{"formula": "monoclinic CaGaHf₃NiPd", "sg": "C2, #5", "xc": "ML-r²SCAN", "Im(ε) at 633 nm": 18.0}